SrSe3 (P-421m, #113)
functional: ML-HSE06
estimated electronic band gap: 1.91 eV

La6AlTe5 (C2/m, #12)
functional: ML-HSE06
estimated electronic band gap: 0.00 eV

K3IrF6 (P21/c, #14)
functional: ML-HSE06
estimated electronic band gap: 4.82 eV

CdAlGeAs3 (P-4, #81)
functional: ML-DD-r²SCANH with spin-orbit coupling
estimated electronic band gap: 0.98 eV

ScTa6C3O6 (C2/m, #12)
functional: ML-HSE06
estimated electronic band gap: 0.00 eV

Ca3Cu6(PO4)8 (P1, #1)
functional: ML-HSE06
estimated electronic band gap: 0.95 eV

ordered Rb0.75K0.25BF4 (P-4m2, #115)
functional: ML-HSE06
estimated electronic band gap: 10.04 eV

Be15SiU2N6 (Imm2, #44)
functional: ML-HSE06
estimated electronic band gap: 0.06 eV

NiScON (P4/mmm, #123)
functional: ML-HSE06
estimated electronic band gap: 1.91 eV

KSmGeSe4 (P21)
functional: ML-HSE06
remark: 4f levels left out
estimated electronic band gap: 2.51 eV

NiIrCl5 (C2/c)
functional: ML-HSE06
estimated electronic band gap: 2.65 eV

TiCrMoS8 (C2/c, #15)
functional: ML-DD-r²SCANH with spin-orbit coupling
estimated electronic band gap: 0.80 eV

Ba2SiSb4 (I-42d, #122)
functional: ML-HSE06
estimated electronic band gap: 0.57 eV

ZnS2O6Cl2 (P-3, #147)
functional: ML-GW (G0W0@r²SCAN)
estimated electronic band gap: 8.05 eV

P6Au2Cl3I (Cmc21)
functional: ML-HSE06
estimated electronic band gap: 2.29 eV

MnIn2Se2S2 (R3m, #160)
functional: ML-HSE06
estimated electronic band gap: 0.75 eV